Calculated results with some random noise added

Within approximate HSE06, substitutional Be complexed with substitutional Ge in diamond (carbon) is found to have a transition level above valence band (0/-1) of 3.04 eV.

Within approximate HSE06, N on O's site next to a vacancy of Zn in InGaZnO4 (space group P2/m) (an ordered alloy) (remark: the host may rearrange around N_O–v_Zn(+1); N_O–v_Zn can rearrange into a lower defect) is found to have a transition level above valence band (+1/-2) of 2.3 eV.

Within approximate HSE06, C on O's site next to interstitial H in HfO2 (space group Pca21) (remark: the host may rearrange around C_O–H_i(+7); C_O–H_i(+7) may not be converged; C_O–H_i(+5) may not be converged) is found to have a transition level above valence band (+7/+5) of 1.84 eV.

Within approximate HSE06, substitutional C on the O site in A-lanthanum oxide is found to have a transition level above valence band (0/-1) of 2.48 eV.